Estimates, from a fitted model

For each compound: ML-estimated thermal conductivity [W/(m K)]; ML-estimated modulus of compression [GPa]
Ce₂Ni₇Si₆ = 19 140
IrPb₃ = 7.5 72
LiY₀.₃Lu₀.₇F₄ = 3.9 85
CrO₄Os = 13 208
Fe₂KSe₂ = 1.4 34.5
Ca₀.₂Mo₀.₈ = 36 167
C₂CuH₇O₈P = 1.9 25.0
AlCe₂HO₆ = 4.7 147
RbCoP2Se6 = 1.2 20.1
Li₄O₆ScTa = 2.3 110
CoSbTm = 2.4 106
Ca2ZnAs2 = 2.1 53
Na3Si4Sb5S17 = 0.9 22.7
Y₀.₉Nd₀.₁VO₃ = 4.6 178
Cd₄Hf₃Se₁₀ = 1.0 47.8
CaO₃Os = 4.9 189
Sb₂SiZn = 13 59
Cd₀.₉₉Zn₀.₀₁Te = 4.1 41.4
Cr3Ge2S6 [P-31c] = 1.8 61
CHfSn = 23 136
As₄Ni₃Ti₃ = 4.2 145
F₃LiZn = 3.6 79
BSSc₂ = 24 117
Yb1.6Sc0.4Si2O7 = 3.9 155